crystal  space group  case  theory  remark  result
AcPd₂Al  Pnma, No. 62  neutral Pd monovacancy (VPd), Pd-rich conditions  ML-DFT (r2SCAN)  -  ΔEf 1.90 eV
amorphous Ag₀.₀₈Ge₀.₁₅Te₀.₇₇  -  -  ML-r²SCAN+rVV10  a learned potential made the glass  formation energy E_f 0.09 eV/atom
Y₃InVTe₇  P6₃, No. 173  -  ML-DFT (r2SCAN)  -  mh* 1.54 mₑ
P63/mmc NiSb(10-10) on P63/mmc Sc2O2S(0001)  -  -  ML-r²SCAN+rVV10 with HSE06 band edges  this method failed a lab check  n-type SBH 1.68 eV
In3N  P63/m  -  ML-DFT (r2SCAN)  -  ΔHf 0.11 eV/atom
Ni2In on 6H-SiC(0001)  -  -  ML-r²SCAN with HSE06 band edges  this method failed a lab check  n-type SBH 1.11 eV
HfMo₂/ZnO(0001) interface  -  -  ML-DFT (r2SCAN)  -  interfacial energy σ -4.20 J/m2
amorphous Zr₀.₂₂Si₀.₀₇As₀.₁₁Te₀.₆  -  -  ML-DFT (r2SCAN)  a learned potential made the glass  static relative permittivity 19.9
In0.25Ga0.75As/In0.375Al0.1875Ga0.4375As0.5P0.5 on GaP(001)  -  -  ML-HSE06 with spin–orbit coupling  this method failed a lab check  band offset CBM(second layer) − CBM(first layer) 0.18 eV
amorphous Co92P8  -  -  ML-DFT (r2SCAN)  a learned potential made the glass; the modulus is about 15% above a fully relaxed glass's  elastic modulus (E) 157 GPa
CaMgSn₃Se₈  P6₃mc, No. 186  -  ML-hybrid DFT (HSE06)  -  predicted band gap Eg 1.10 eV
CeHf₃O₈  P1̄, No. 2  paired Ce-on-Hf and Hf-on-Ce antisites, charge: 0  ML-DFT (r2SCAN)  -  formation energy of a close antisite pair -0.01 eV
GaSb/Hg₀.₄₃₇₅Cd₀.₀₆₂₅Mg₀.₅S₀.₄₃₇₅Te₀.₅₆₂₅ on a (001) InP substrate  -  -  ML-HSE06 with spin–orbit coupling  this method failed a lab check  band offset CBM(second layer) − CBM(first layer) -0.59 eV
CoAl(110) on Si₃N₄(0001) (α-silicon nitride type)  -  -  ML-r²SCAN+rVV10  this method failed a lab check  interface separation energy 2.18 J/m2
TlPd₂Se₃  P3̄m1, No. 164  -  ML-DFT (r2SCAN)  -  conduction-band effective mass 0.31 mₑ
amorphous W72Al20Ni8  -  -  ML-DFT (r2SCAN)  a learned potential made the glass  density 15.31 g cm⁻³